Machine-learning estimates, not calculations

Pm-3m AuZn(100) on I4/mmm Sr4P2O(101) by ML-estimated r2SCAN+rVV10 (remark: this method failed a lab check: work of separation) -> W_sep 1.59 J/m2
Pnma Sb2S3(100) on R-3m SnSb2Te4(0001) by ML-estimated r2SCAN+rVV10 -> W_sep 0.21 J/m2